Wherever a method is named below, the value is a machine-learned estimate of what it would give, not a calculation or measurement. Some random noise has been added.

System: a defect pair in Ge (Fd-3m) with interstitial Na next to a single Te atom replacing Ge; functional: ML-HSE06; binding energy (neutral pair relative to its separate neutral parts, positive if bound): 0.10 eV.
The entry for the vacancy-dopant cluster SbMgV in silicon records the ML-HSE06 full dissociation energy (cost of separating the cluster into a vacancy and individual dopants, all neutral) as 4.35 eV.
For a single Cu interstitial held at the dopant-decorated vacancy Ge3V in silicon, the ML-HSE06 attachment energy (one extra neutral interstitial joining a neutral cluster, positive if bound) is 3.6 eV.
With exchange and correlation described by ML-HSE06, the capture energy (drop in energy on adding one neutral interstitial to the neutral cluster) for one Ru atom in an interstitial position added to a single In4V defect in Si is 1.97 eV.
The ML-HSE06 data give the defect-defect binding energy for SiGe, ordered as zinc blende (the real alloy is random) with Pt at a site normally held by Ge sitting right next to one O atom in an interstitial position (remark: all defects neutral) as about 0.16 eV.
For the incremental interstitial binding energy for an interstitial S atom trapped by a dopant-vacancy complex of composition InV in Si (remark: all defects neutral), the ML-HSE06 value is 4.8 eV.
The table lists the ML-HSE06 binding energy (cost of moving the two defects far apart, all species neutral) for a single S interstitial and the Ag_Si substitutional defect on neighbouring sites in SiGe (F-43m) as 1.2 eV.
For a system consisting of Fe occupying one Ge site as a nearest neighbour of the Fe_i defect in SiGe, ordered as zinc blende (the real alloy is random), the ML-HSE06 association energy (energy released on pairing, with all species neutral) is about 1.76 eV.
With exchange and correlation described by ML-HSE06, the sequential binding energy (energy with which the preformed neutral cluster holds one further neutral interstitial) for the complex formed when an interstitial Fe atom joins a vacancy decorated with two Sn on adjacent substitutional sites in Si is 1.6 eV.
For a system consisting of substitutional Ru on the Si site adjacent to an extra vanadium atom between lattice sites in SiGe, the ML-HSE06 neutral-pair binding energy (positive when the pair is more stable than its separate neutral parts) is about 2.28 eV.
